Calculated results with some random noise added

crystal, symmetry, case, theory, remark, result
monoclinic HfO2, -, complex of the W_Hf substitutional defect and the S_O substitutional defect at nearest-neighbour separation, approximate HSE06, some electrons of S_O–W_Hf(-3) may be the host's own; some electrons of S_O–W_Hf(-4) may be the host's own; a level of S_O–W_Hf may be missing, "-3/-4 level, VBM-referenced 5.56 eV"
4H-SiC, P63mc, Mg on Si's site next to interstitial H, approximate HSE06, -, binding energy of the -1 complex 2.88 eV
"Hf0.5Zr0.5O2 in hafnia's polar orthorhombic form, with Hf and Zr in alternate (001) planes", -, one La atom in place of a host Zr atom with W occupying one Hf site as its nearest neighbour, approximate HSE06, -, stabilization energy of the pair in La_Zr(-1) + W_Hf(+1) → La_Zr–W_Hf(0) 0.42 eV
α-quartz SiO2, -, Zr_Si substitution beside carbon replacing a silicon atom, approximate HSE06, -, binding energy (positive if they attract) (C_Si(+1) + Zr_Si(0) → C_Si–Zr_Si(+1)) 1.18 eV